Approximate values: calculated results with some random noise added.

[approximate r2SCAN (Ansatz, unrelaxed, k points: 2)] The bulk-to-site segregation energy for B for Si in plane 3 (site 2, with 4 Si as neighbours) at a contact of amorphous Ti0.50Si0.50 on Si, sample 16 is -0.4 eV.
The predicted bulk-to-site segregation energy for phosphorus replacing silicon at site 1 (surrounded by 1 Ge and 3 Si) in atomic layer 3 of sample 2 of an amorphous Ti0.62(Si,Ge)0.38 contact on Si0.5Ge0.5, using approximate r2SCAN (VASP, unrelaxed, k points: 4), is -0.64 eV.
The bulk-to-site segregation energy for the P-on-Si defect in atomic layer 5 (site 3, next to 4 Si atoms) of the Si/amorphous Co0.50Si0.50 junction, sample 2, according to approximate r2SCAN (VASP, relaxed), is about -0.4 eV.
For sample 9 of the contact of amorphous Ti0.50(Si,Ge)0.50 on Si0.5Ge0.5 with Ge replaced by P at plane 5, site 3 (3 Ge and 1 Si neighbours), we find the approximate HSE06 + SOC bulk-to-site segregation energy to be about -0.32 eV.
What does approximate HSE06 + SOC give for the bulk-to-site segregation energy of Sb substituting for Si in the film (site 22, 8 Ti and 2 Si neighbors) of the amorphous Ti0.50Si0.50/Si contact (wide sample 4)? -0.35 eV.
